Estimates for ideal, clean interfaces

## Pt3Sn(111)/tugarinovite-structured MoO2(100)
ML-predicted r2SCAN+rVV10 results
remark: this method has passed no lab check, and failed one on pairs that react
work of interfacial separation per unit area: 1.68 J m-2

## Fm-3m Ni(100)/R-3m LiCoO2(0001)
ML-predicted r2SCAN+rVV10 results
remark: this method failed a lab check: work of separation
interface separation energy: 1.01 J m-2